## OsIn2 intermetallic (I4/mmm)
ML-DFT-r2SCAN results
remark: without LO-TO splitting
top optical phonon: 218 cm-1

## AuMg4Zn3P5 (Imm2), (105) surface
ML-DFT-r2SCAN results
surface energy: 0.66 J/m2

## Hf(0001) on WO3(010) (monoclinic tungsten trioxide structure)
ML-r2SCAN+rVV10 with HSE06 band edges results
electron barrier: -0.08 eV

## Sr3Ga2Ge4O14 (strontium gallium germanate) (P321), Mn-for-Sr substitution
ML-r2SCAN with HSE06 band edges results
remark: further charges may be stable
transition level above valence band (+1/0): 1.77 eV

## zirconium tin selenide (ZrSn2Se6) (P3m1), Te-for-Se substitution, in the growth limit that most favours this defect
ML-r2SCAN+rVV10 with HSE06 band edges results
remark: further charges may be stable
formation energy with Fermi level in mid gap: 0.18 eV

## NaLa3Zn3I7O7 (C2), (10-1) surface
ML-DFT-r2SCAN results
surface energy: 0.27 J/m2

## strontium zinc arsenide (SrZn2As2) (I4/mmm), vacancy on the Sr sublattice
ML-r2SCAN with HSE06 band edges results
remark: further charges may be stable
transition level above valence band (+1/0): 0.01 eV

## Pd(111) on TiO2-ended SrTiO3(001) (cubic perovskite type)
ML-r2SCAN+rVV10 with HSE06 band edges results
electron barrier: 0.79 eV

## rubidium europium bromide (RbEuBr3) (Cmcm)
ML-r2SCAN+rVV10 results
hole mass: 37 m_e

## Sb2S3 homobilayer
ML-r2SCAN+rVV10 results
remark: this method failed a lab check
work of separation: 0.291 J/m²

## glassy Zr0.56Ge0.44O2
ML-r2SCAN+rVV10 results
remark: a learned potential made the glass
formation energy: -2.80 eV/atom

## AgPSe4 (P-1)
ML-r2SCAN and r2SCAN+rVV10 results
static permittivity: 11.0

## NbO2 (niobium dioxide) (P2_1/c), (11-1) surface, from the bulk band edges
ML-DFT-r2SCAN results
ionization energy: 4.34 eV

## SrMg6Ga2 intermetallic (Cmmm)
ML-DFT-r2SCAN results
predicted band gap: 0.00 eV

## glassy Si0.26Sb0.26Te0.48
ML-r2SCAN+rVV10 results
remark: a learned potential made the glass
formation energy: 0.06 eV/atom

## Mg6Mn2CoSb2O16 (P42/nmc)
ML-r2SCAN+U results
remark: without LO-TO splitting
top optical phonon: 748 cm-1